Estimated by a model fitted to DFT

Q: What does ML-predicted HSE06 give for F on As's site next to P on As's site in cubic BAs (F-43m)?
A: The binding energy (attraction positive) for F_As(0) + P_As(0) → F_As–P_As(0) is 0.48 eV.

Task: estimate the ML-estimated HSE06 result for a single O vacancy directly beside Be at a site normally held by Zn in wurtzite ZnO (P63mc).
Answer: energy released by the reaction Be_Zn(0) + v_O(+2) → Be_Zn–v_O(+2) 0.64 eV

Task: estimate the ML-HSE06 result for a single F atom replacing O immediately neighbouring the Zr_Mg substitutional defect in rock-salt MgO.
Answer: binding energy of the pair in charge state 0 0.73 eV

Q: What does surrogate HSE06 give for substitutional indium on the beryllium sublattice next to an extra, interstitial chromium atom in wurtzite BeO (remark: shallow levels aren't counted)?
A: The ε(-2/-3) − E_V is 9.14 eV.

Task: estimate the ML-HSE06 result for Sr on the Al sublattice and the H interstitial side by side in zinc-blende AlAs (remark: shallow levels aren't counted).
Answer: position of the 0/-2 level above the VBM 1.65 eV

Q: What does surrogate r2SCAN give for mobile interstitial Mg in the +2 charge state in 3C-SiC?
A: The migration energy is 2.37 eV.

Task: estimate the ML-HSE06 result for zinc at an aluminum site next to an extra, interstitial carbon atom in wurtzite AlN (remark: shallow levels aren't counted).
Answer: location of ε(+1/0) above the valence band edge 2.41 eV

Q: What does ML-predicted HSE06 give for a complex of Ag on the In site and Ag substituting for In in bixbyite In2O3 (remark: shallow levels aren't counted)?
A: The thermodynamic charge transition level (-2/-3) from the valence band is 2.19 eV.

Q: What does surrogate HSE06 give for the nearest-neighbour configuration of an interstitial F atom and the Ga vacancy in zinc-blende GaAs?
A: The binding energy for all-neutral constituents is 1.59 eV.

Task: estimate the ML-predicted HSE06 result for the 1NN complex of a vacancy left by a missing O atom with a single I atom replacing N in sinoite (Si2N2O).
Answer: binding energy (Fermi level at the valence band's top) -1.32 eV

Task: estimate the ML-estimated HSE06 result for As on Si's site next to Pd on Si's site in silicon.
Answer: complex binding energy with E_F at the valence band's top 0.05 eV

Task: estimate the ML-predicted HSE06 result for the Ni_La substitutional defect paired with the Zn_La substitutional defect at nearest-neighbour distance in hexagonal La2O3 (P-3m1) (remark: shallow levels aren't counted).
Answer: transition level above valence band (+1/0) 0.86 eV

Q: What does ML-estimated HSE06 give for a H interstitial beside a Cr interstitial in quartz-type GeO2?
A: The binding energy of the +2 complex is -0.48 eV.

Q: What does ML-predicted HSE06 give for the first-neighbour pair formed by an empty N lattice site and a single F atom replacing N in cubic BN (remark: shallow levels aren't counted)?
A: The charge transition level (+1/0) below the conduction band minimum is 1.53 eV.

Task: estimate the ML-predicted HSE06 result for vacancy-assisted Te on C sites (with V_C) with charge -2 in C (Fd-3m) (diamond-cubic).
Answer: kinetic barrier to long-range diffusion 9.98 eV

Task: estimate the ML-estimated HSE06 result for P on the O sublattice directly beside the F_O substitutional defect in monoclinic HfO2 (remark: shallow levels aren't counted).
Answer: transition level below conduction band (+8/+6) 4.77 eV

Q: What does ML-predicted HSE06 give for interstitial H next to interstitial N in rutile SnO2 (P42/mnm)?
A: The binding energy (positive if they attract) (Fermi level at mid-gap) is 0.13 eV.

Task: estimate the ML-estimated HSE06 result for the P_Ga-V_O pair in InGaZnO4 (P2/m) (an ordered alloy).
Answer: binding energy (positive if they attract) (P_Ga(+2) + v_O(+2) → P_Ga–v_O(+4)) -0.94 eV

Task: estimate the ML-predicted HSE06 result for a nearest-neighbor pair of a Fe_i interstitial and an As atom occupying a N site in wurtzite GaN (P63mc).
Answer: pair binding energy at total charge +3 0.27 eV

Task: estimate the ML-estimated HSE06 result for Ca on In's site next to S on P's site in zinc-blende InP (F-43m).
Answer: binding energy for Ca_In(-1) + S_P(+1) → Ca_In–S_P(0) 0.64 eV

Task: estimate the estimated HSE06 result for the 1NN complex of one Ge atom in place of a host Si atom with a single Si vacancy in ZrSiO4 (I41/amd) (remark: shallow levels aren't counted).
Answer: ε(-1/-4) referenced to the valence band edge 2.95 eV

Q: What does ML-HSE06 give for Sn at a site normally held by Si next to the Ca_Si substitutional defect in alpha-quartz SiO2?
A: The binding energy for E_F pinned at the conduction band's bottom is -1.54 eV.

Task: estimate the ML-r2SCAN result for interstitial Mn atoms in charge state +2 in germanium.
Answer: energy barrier for diffusion (excluding formation) 0.44 eV

Task: estimate the ML-predicted HSE06 result for a nearest-neighbor pair of Nb replacing a Zr atom and Ag in place of one Zr atom in baddeleyite (ZrO2) (remark: shallow levels aren't counted).
Answer: position of the +1/0 level above the VBM 0.74 eV

Q: What does ML-predicted HSE06 give for Y on Sc's site next to interstitial K in cubic Sc2O3 (Ia-3)?
A: The energy released by the reaction Y_Sc(0) + K_i(-1) → Y_Sc–K_i(-1) is 0.6 eV.

Q: What does surrogate HSE06 give for B(Zn) diffusing via V(Zn) carrying total charge -1 in ZnTe (zinc-blende)?
A: The energy barrier for diffusion (excluding formation) is 1.93 eV.

Q: What does estimated HSE06 give for substitutional Si on the Se site with substitutional Ta on the W site as its nearest neighbour in bulk 2H-WSe2 (remark: shallow levels aren't counted)?
A: The -1/-2 charge-state transition energy above the VBM is 1.12 eV.

Q: What does ML-predicted HSE06 give for Se substituting for O with Ag substituting for Hf as its nearest neighbour in HfZrO4 (Pc) (an ordered alloy)?
A: The binding energy for Ag_Hf(-1) + Se_O(+4) → Ag_Hf–Se_O(+3) is 3.44 eV.

Q: What does estimated HSE06 give for the Ta_Mo-Li_i pair in 2H-MoS2 (P63/mmc)?
A: The binding energy, neutral complex from neutral partners is 1.81 eV.

Q: What does ML-predicted HSE06 give for Cl on the O sublattice adjacent to the F interstitial in β-Ga2O3?
A: The binding energy of the pair in charge state +1 is 0.27 eV.

Task: estimate the ML-estimated HSE06 result for Cl substituting for O paired with Fe replacing an Al atom in corundum (Al2O3).
Answer: pair binding energy at total charge +2 0.01 eV

Q: What does ML-estimated HSE06 give for a single Se vacancy with the Cr interstitial as its nearest neighbour in zinc-blende ZnSe (F-43m)?
A: The pair binding energy (v_Se(0) + Cr_i(+1) → v_Se–Cr_i(+1)) is 1.07 eV.